Within ML-r2SCAN, the (310) surface of Cs3Te22 (I4/m) is found to have an electron work function of 4.60 eV.
Within ML-r2SCAN+rVV10, Ba2HfS4(110) with a Pd2Si(10-10) overlayer (remark: this method failed a lab check) is found to have an interfacial work of separation of 1.21 J/m^2.
the InN/AlGaN (87.5% Al) interface on GaN(0001) was studied in ML-HSE06 + SOC (remark: this method failed a lab check), where its valence band lineup (InN measured from Al0.875Ga0.125N) equals 1.29 eV.
Bi2MnScO6 (P1) was studied in ML-r2SCAN, where its K0 equals 93 GPa.
ordered YIn0.75Ga0.25Ni (P4/mmm) was studied in ML-PBEsol, where its K0 equals 91 GPa.
K2NpPuCl6 (P21/c) was studied in ML-r2SCAN+U, where its estimated electronic band gap equals 1.55 eV.
Ca4N2Se(010) (Cmcm) (from the bulk band edges) was studied in ML-r2SCAN+rVV10, where its VBM depth below vacuum equals 3.51 eV.
Within ML-r2SCAN, ScIn4Ga3Co4Ru4 (P-6m2) is found to have a formation enthalpy of -0.10 eV per atom.
Within ML-r2SCAN, the IrGa/GaP(110) contact is found to have a specific interface energy γi of 0.76 J/m^2.
Within ML-r2SCAN+rVV10, non-crystalline H0.44Zn0.29B0.2C0.07 (ρ = 2.150 g/cm³) (remark: a learned potential made the glass) is found to have a formation energy E_f of 0.12 eV per atom.
a TiN(100)/GdTaO4(11-1) stack was studied in ML-r2SCAN+rVV10 with HSE06 band edges (remark: this method failed a lab check; 4f levels left out), where its n-type Schottky barrier equals 0.88 eV.
Within ML-HSE06 + SOC, the InAsP (93.75% P)/In0.5Al0.1875Ga0.3125As interface on InP(001) (remark: this method failed a lab check) is found to have a valence band lineup (InAs0.0625P0.9375 measured from In0.5Al0.1875Ga0.3125As) of -0.30 eV.
Within ML-r2SCAN+rVV10 with HSE06 band edges, Ir(001) on HfGeO4(001) is found to have an n-type Schottky barrier of 2.46 eV.
Ba3Nb2O8(0001) (R-3m) was studied in ML-r2SCAN, where its E_surf equals 0.56 J/m^2.
Within ML-r2SCAN, V2Ir2InSb(102) (I-42d) (from the bulk band edges) is found to have a VBM depth below vacuum of 4.55 eV.
Within ML-HSE06 + SOC, the InAsP (37.5% P)/InAsP (12.5% P) interface on GaSb(001) (remark: this method failed a lab check) is found to have a valence band lineup (InAs0.625P0.375 measured from InAs0.875P0.125) of -0.05 eV.
La4BiS2Se (P2/m) was studied in ML-r2SCAN+rVV10, where its formation enthalpy equals -2.08 eV per atom.
Within ML-r2SCAN+rVV10, the neutral V(Tc) defect in Mg6TcO8 (Fm-3m) (Tc-rich chemical potentials) is found to have an energy of formation of 7.01 eV.
non-crystalline silicon scandium oxynitride (Si0.91Sc0.09O1.235N0.48) was studied in ML-r2SCAN (remark: a learned potential made the glass), where its estimated electronic band gap taking tail states into account equals 3.32 eV.
W on Ta's site in Sr4Ta2O9 (P63/m) was studied in ML-DD-RSH-CAM (remark: further charges may be stable), where its acceptor level (0/−) above Ev equals 6.01 eV.
Within ML-r2SCAN+rVV10, C18H14ClNO2 (P21) is found to have an average electron effective mass of 7.5 m_e.
Within ML-HSE06, amorphous Si90La10 oxynitride with 20% N (remark: a learned potential made the glass) is found to have an estimated electronic band gap taking tail states into account of 4.69 eV.
Within ML-r2SCAN, Nb4InSnC2(0001) (P-6m2) is found to have an electron work function of 4.62 eV.
Within ML-r2SCAN0, Fr3ReO5 (P-1) is found to have a static dielectric constant of 8.5.